Estimates, from a fitted model

ML-estimated effective electron mass [m₀]:
GeC, 0.376
In₂Zn₅Se₈, 0.143
Cd₀.₉₂Zn₀.₀₈Te, 0.099
Ag₆MgSe₂I₂Br₂, 0.206
Lu₂Zn₃P₂As₂, 0.445
Sb₃Co₂Sn₂F₂₇, 0.73
Sr₃B₁₀Cl₂O₁₇, 0.66
Zn₁.₄₅In₁.₁Ir₀.₃₃₇₅Sn₀.₁₁₂₅O₄, 0.319